ML-HSE06 gives PbCr2BeS4 [Pmn21] a ρ of 4.63 g/cm³. ML-r²SCAN+rVV10 gives Tl₂GeSe₃ [P-1, No. 2] a phonon free energy at 50 K of 16.7 meV per atom.